Machine-learning estimates, not calculations

estimated r2SCAN+rVV10 run on Rh(110)/Ga(001) junction finished: work of separation (WoS) = 4.5 J/m2
estimated r2SCAN+rVV10 run on Zr3AlN(010)/Ni3P(101) junction finished: work of separation (WoS) = 4.5 J/m2